Approximate values: calculated results with some random noise added.

The short answer is that the approximate LDA (VASP, on a learned potential's structure, grain ang: 16, mesh ang: 48, relaxed ang: 10) grain boundary segregation energy per defect for a Σ3(111) grain boundary in Cu with O at interstitial site 2 is about -0.04 eV.
Question: For a Σ = 7 (123) CSL boundary in copper with both its loose-site atom and its tight-site atom missing, what is the grain boundary segregation energy per defect in approximate r2SCAN meta-GGA? Answer: about -1.37 eV.
Using approximate r2SCAN meta-GGA, we find that the grain boundary segregation energy per defect for Cu Σ5(210) GB + O_i (site 2, ×2 cell) is about -0.80 eV.
We consider a Σ13(510) grain boundary in W, second form, with S in hole 2, for which the approximate r2SCAN meta-GGA grain boundary segregation energy per defect is -4.53 eV.
The grain boundary segregation energy per defect that approximate r2SCAN meta-GGA assigns to a Σ3(112) grain boundary in Ir with B at interstitial site 1 is about -1.15 eV.
The grain boundary segregation energy per defect obtained with approximate r2SCAN (VASP, on a learned potential's structure, cutoff ev: 450, mesh ang: 32) for a Σ3(112) grain boundary in Cu with S in hole 1 and S for its tight atom is -0.48 eV.
We report the approximate HSE06 (Ansatz, on a learned potential's structure, mesh ang: 24) grain boundary segregation energy per defect for a Σ3 (112) twin boundary in tungsten with silicon replacing the host atom at the spacious site as 0.0 eV.
The approximate r2SCAN (Ansatz, relaxing) value of the grain boundary segregation energy per defect for a Σ5 (100) twist grain boundary in Cu with C at interstitial site 1 and substitutional S at the tight site is about -0.59 eV.
[approximate r2SCAN (VASP, on a learned potential's structure, cutoff ev: 450, mesh ang: 32)] The grain boundary segregation energy per defect for the O-segregated Σ5(210) boundary in Cu (interstitial position 1) is about -0.9 eV.
Method: approximate r2SCAN (Ansatz, on a learned potential's structure, grain ang: 18, mesh ang: 45, relaxed ang: 11); property: grain boundary segregation energy per defect; structure: a Σ9(114) grain boundary in W with B in hole 1; value: -4.14 eV.
For the grain boundary segregation energy per defect for a Σ7 twist (111) grain boundary in Cu with its roomy atom taken out, in a 2-fold cell, the approximate r2SCAN meta-GGA value is -0.92 eV.
